* Ca7MgSn3Te11 [P2_1/c]: ML-HSE06 electronic permittivity 9.4
* cubic Cu3Au (111)/hexagonal BN (0001) interface: ML-r²SCAN+rVV10 (remark: this method failed a lab check) work of separation 0.46 J/m²
* α-Al (110)/cubic LaPb3 (110) interface: ML-r²SCAN+rVV10 (remark: this method failed a lab check) work of separation 1.48 J/m²
* amorphous Fe77Ti14Se9 oxide: ML-r²SCAN+rVV10 (remark: a learned potential made the glass) Young's modulus 94 GPa
* C23H14O3 [P-1]: ML-r²SCAN+rVV10 bulk modulus 13.4 GPa
* CdZn3Se4 [P-43m], Li on Cd's site, in the growth that favours it most: ML-r²SCAN with HSE06 band edges (remark: further charges may be stable) formation energy with Fermi level in mid gap 0.02 eV
* GeTe [R3m], Pm_Ge defect, in the growth regime where the defect forms most readily: ML-r²SCAN+rVV10 with HSE06 band edges (remark: further charges may be stable) formation energy with Fermi level in mid gap 1.31 eV
* ordered Cd0.5Hg0.5S [P-4m2]: ML-r²SCANh estimated band gap 1.19 eV